In8Bi8Pt4Se7S (P4mm) / ML-r2SCAN+rVV10 / formation energy per atom: -0.44 eV atom⁻¹
Re(0001) on NaTaO3(001) (orthorhombic perovskite structure) / ML-r2SCAN+rVV10 (remark: this method failed a lab check) / separation work: 1.41 J/m2